# A fitted model's guesses (not first-principles results)

ML-r2SCAN+rVV10 run on SrZn(CO3)2 (space group R-3) finished: bulk modulus = 97 GPa
ML-r2SCAN+U run on thallium manganese osmium oxide TlMn2OsO6 (space group C2/c) finished: bulk modulus = 74 GPa